Please note that all values here are machine-learned estimates of the indicated method's results, not actual calculations or measurements. Some random noise has been added.

The surrogate r2SCAN+rVV10 data give the relaxed work of adhesion for Al(111) on TiSi2(010) (C49 structure) with F at an areal density of 12.8 nm^-2 trapped beneath the film (remark: this method has passed no lab check, and failed one on pairs that react) as 0.6 J/m2.
[surrogate r2SCAN] The segregation energy (energy change on moving the dopant from inside the semiconductor to its most stable interface site) for the Hf_i defect in the interfacial region of ZrGe2 (C49)/SiGe(001) (remark: an idealized interface) is -2.3 eV.
Result for the first-neighbour pair formed by an interstitial vanadium atom and In occupying one Ge site in SiGe, ordered as zinc blende (the real alloy is random) (remark: all defects neutral), surrogate HSE06 level, binding energy: 1.53 eV.
For Sc on the Si sublattice and one Mo atom in an interstitial position side by side in Si, the association energy (energy released on pairing, with all species neutral) at the surrogate HSE06 level of theory is 2.02 eV.
The surrogate r2SCAN functional places the dopant segregation energy (positive if the dopant prefers the semiconductor interior to every interface site) for the Ag interstitial placed at the Cu3Se2-on-Si(001) interface (remark: an idealized interface) at -1.8 eV.
Going by surrogate r2SCAN, the bulk-to-interface segregation energy for Ti at an interstitial site placed at the YNi-on-Si(001) interface (remark: an idealized interface) should be -1.83 eV.
Entry for P occupying one Si site at the buried interface of Gd-covered SiGe(001) (remark: an idealized interface): surrogate r2SCAN segregation energy (minimum dopant energy over interface sites minus its energy within the semiconductor) = about -3.6 eV.
With surrogate HSE06, the neutral binding energy (referenced to the two isolated neutral defects, positive if pairing is favoured) for an extra Ti atom between lattice sites as a nearest neighbour of interstitial Au in zinc-blende CdTe is about 1.86 eV.
What does surrogate HSE06 give for the defect-pair binding energy (all species neutral, positive for attraction) of one Sb atom in place of a host Te atom as a nearest neighbour of substitutional Cd on the Te site in monolayer MoTe2? 0.8 eV.
Within the surrogate HSE06 approximation, the pair binding energy for a pair of adjacent defects in SiGe, ordered as zinc blende (the real alloy is random) comprising an interstitial Fe atom and Zn occupying one Ge site (remark: all defects neutral) takes the value 1.85 eV.
With surrogate HSE06, the pairing energy (isolated neutral defects minus neutral pair, positive if bound) for Al at a site normally held by Sn adjacent to the Ti interstitial in SnO (P4/nmm) is 0.27 eV.
